Crystal, Method, Remark, Electron barrier from the first layer into the second [eV]
interface of La₀.₅Bi₀.₅InO₃ with Ba₀.₅Ca₀.₅ZrO₃ grown on Ba₀.₅Sr₀.₅HfO₃(001), an ML model of a dielectric-dependent hybrid + SOC, this method failed a lab check, 0.5
β-AlGaO3/β-Al1.5Ga0.5O3 on β-Al2O3(010), an ML model of a dielectric-dependent hybrid + SOC, this method failed a lab check, 0.4